Machine-learning estimates, not calculations

{"formula": "Pm3̄m LuMg(100)/I4/mcm Fe₂B(001) junction", "xc": "ML-predicted r²SCAN+rVV10", "interface separation energy [J/m2]": 4.56}
{"formula": "Fm3̄m Pt(110)/P3̄m1 La₂O₂S(011̄1) junction", "xc": "ML-predicted r²SCAN+rVV10", "remark": "this method failed a lab check: work of separation", "interface separation energy [J/m2]": 1.87}
{"formula": "P4/mmm MnPd(001)/Pm3̄m YZn(100) junction", "xc": "ML-predicted r²SCAN+rVV10", "interface separation energy [J/m2]": 3.2}
{"formula": "P4/nmm ZrSiSe(001)/Pm3̄m Mg₃NF₃(100) junction", "xc": "ML-predicted r²SCAN+rVV10", "remark": "this method failed a lab check: work of separation", "interface separation energy [J/m2]": 0.43}
{"formula": "Pm3̄n Nb₃Sn(111)/Fm3̄m CeO₂(111) junction", "xc": "ML-predicted r²SCAN+rVV10", "remark": "this method failed a lab check: work of separation", "interface separation energy [J/m2]": 2.32}
{"formula": "Ni(111) bonded to Ta-terminated TaB₂(0001)", "xc": "ML-predicted r²SCAN+rVV10", "remark": "this method has passed no lab check, and failed one on pairs that react", "work of interfacial separation per unit area [J/m2]": 5.34}
{"formula": "Sn(100) bonded to tetragonal zirconia-type ZrO₂(101)", "xc": "ML-predicted r²SCAN+rVV10", "remark": "this method failed a lab check: a work of adhesion's change between two substrates", "work of interfacial separation per unit area [J/m2]": 0.49}
{"formula": "Fm3̄m NiSi₂(111)/Fm3̄m Rh(100) junction", "xc": "ML-predicted r²SCAN+rVV10", "interface separation energy [J/m2]": 4.76}
{"formula": "Pbam Ru5Si3(110) on Immm Sr2PdO3(001)", "xc": "ML-predicted r²SCAN+rVV10", "remark": "this method failed a lab check: work of separation", "interface separation energy [J/m2]": 1.6}
{"formula": "Pm-3m Ti3InN(100) on P63/mmc Zn(0001)", "xc": "ML-predicted r²SCAN+rVV10", "interface separation energy [J/m2]": 2.28}
{"formula": "Fm3̄m Co(111)/I4/mmm WSi₂(001) junction", "xc": "ML-predicted r²SCAN+rVV10", "interface separation energy [J/m2]": 4.09}
{"formula": "Fm3̄m Co₂MnGa(110)/P3₁21 BeF₂(101̄1) junction", "xc": "ML-predicted r²SCAN+rVV10", "remark": "this method failed a lab check: work of separation", "interface separation energy [J/m2]": 0.6}
{"formula": "R3̄m LiCoO₂(0001)/I4₁22 CdAs₂(110) junction", "xc": "ML-predicted r²SCAN+rVV10", "interface separation energy [J/m2]": 1.09}